{"compound": "K₇RbMg₈Ta₁₂Co₄O₄₈", "space_group": "P1̄", "method": "ML-r2SCAN", "B0 [GPa]": 85}
{"compound": "PbSiC₂", "space_group": "I4̄2d", "method": "ML-r2SCAN", "electron effective mass m* [m_e]": 0.31}
{"compound": "strontium scandate", "space_group": "Fd3̄m", "method": "ML-r2SCAN", "clamped-ion dielectric permittivity ε(∞)": 3.87}
{"compound": "CaSO₄(010)/Bi₂TeO₅(100)", "method": "ML-r2SCAN+rVV10 with HSE06 band edges", "Ev(film) - Ev(substrate) [eV]": -1.80}
{"compound": "Ba₂CrTiSe₆", "space_group": "P3̄m1", "system": "(011̄1) surface plane", "method": "ML-r2SCAN+rVV10", "specific surface energy [J m-2]": 0.44}
{"compound": "V₂Fe₆Co", "space_group": "I4/mmm", "method": "ML-r2SCAN", "estimated band gap [eV]": 0.00}
{"compound": "γ-nickel", "system": "isolated S solute atom", "method": "ML-r2SCAN", "impurity solution energy relative to its pure element [eV]": 0.42}
{"compound": "K₃OCl", "space_group": "Pnma", "method": "ML-r2SCAN and r2SCAN+rVV10", "static dielectric constant": 8.5}
{"compound": "TiZn₂ in contact with c-BN(001)", "method": "ML-r2SCAN", "interfacial energy γ [J m-2]": 3.10}
{"compound": "amorphous N66Mg24Zn10 oxide", "method": "ML-r2SCAN with HSE06's shift", "remark": "a learned potential made the glass; this method failed a lab check", "estimated Eg (Tauc) [eV]": 4.58}
{"compound": "amorphous SiO₂/HfO₂ stack with an oxide layer whose cations are 50% barium and 50% tungsten", "method": "ML-r2SCAN", "remark": "a learned potential made the glass; this method failed a lab check; the HfO2 is largely crystalline", "threshold-voltage change (ΔVTH) [V]": -0.815}
{"compound": "BaO(100)/Tm₂O₂S(0001)", "method": "ML-r2SCAN+rVV10 with HSE06 band edges", "remark": "4f levels left out", "Ev(film) - Ev(substrate) [eV]": -0.15}